According to ML-r2SCAN, LuNiGe (Pnma) has an elastic constant (C66) of 64.8 GPa. At the ML-r2SCAN level, IrAgZn4 (C2/m) shows a resistivity times mean free path of 11.8 ×10⁻¹⁶ Ω m². At the ML-r2SCAN level, Y3NS3 (Pnma) shows a total infrared intensity of 5831 km/mol. At the ML-r2SCAN with HSE06 band edges level, Zr2Rh on top of silicon(111), with segregated Ge (remark: this method failed a lab check) shows a hole barrier of 0.74 eV. According to ML-HSE06, CrRhTeO6 (P42nm) has a birefringence of 0.190. According to ML-r2SCAN, silver fluoride (Cmcm) has a permittivity at 633 nm (ε1) of 5.2. At the ML-r2SCAN level, CaCoB4 (Pbam) shows an elastic constant (C11) of 459 GPa. According to ML-r2SCAN, Sr4Sn4Ir3Ru (P-4m2) has a wavelength (dip in reflectance) of 456 nm.